About these data: all values are estimated by a machine-learned model of the named method and are neither calculated nor measured. Some random noise has been added.

Within ML-estimated r2SCAN, the minimum segregation energy (interface minus semiconductor interior, at the most favourable site) for the PtSi/SiGe(110) heterointerface hosting the Zn-on-Si substitution (remark: an idealized interface) comes to -1.0 eV.
Question: For S on the Ge sublattice placed at the Mo3Ge-on-Ge(110) interface (remark: an idealized interface), what is the dopant segregation energy in ML-estimated r2SCAN? Answer: -2.5 eV.
The binding energy of the added interstitial that ML-estimated HSE06 assigns to interstitial Ru held at the vacancy-centred C4V cluster in germanium (remark: all defects neutral) is 2.3 eV.
For a system consisting of interstitial vanadium with Na at an interstitial site as its nearest neighbour in SiGe, the ML-estimated HSE06 neutral-state binding energy is 1.2 eV.
Note on Cl on the O sublattice in the first coordination shell of Te at a site normally held by O in α-Al2O3: binding energy (energy released when two neutral defects form a neutral pair) with ML-estimated HSE06 is 0.1 eV.
Method: ML-estimated HSE06; property: pair binding energy; structure: In on the Si sublattice as a nearest neighbour of Cu occupying one Si site in Si (Fd-3m) (remark: all defects neutral); value: 0.9 eV.
For an interface holding 10.5 Cl atoms per square nanometre between Cr(110) and tungsten carbide-type TaN(10-10) (remark: not checked against measurements), the impurity-modified work of separation at the ML-estimated r2SCAN level of theory is 0.1 J/m².
The value we adopt for the ML-estimated r2SCAN work of separation after relaxation of a layer of Bi(0001) on a substrate of rock salt-type VC(001) with 1.9 atoms of Zr per square nanometre sandwiched between them (remark: not checked against measurements) is 0.7 J/m².
The entry for an interface between Ni2B and Si(001) containing a substitutional Sb atom (remark: an idealized interface) records the ML-estimated r2SCAN segregation energy (negative when the best interface site is more stable than a site inside the semiconductor) as about -0.23 eV.
For reference, the ML-estimated HSE06 neutral-pair binding energy for the 1NN complex of one Cu atom in place of a host Mo atom with an added Mo atom on top of the layer in monolayer MoS2 is about 5.9 eV.
Estimated binding energy (separated minus paired, all defects neutral) for the nearest-neighbour configuration of the Au interstitial and the Co_Zn substitutional defect in ZnS (ML-estimated HSE06): about 2.14 eV.
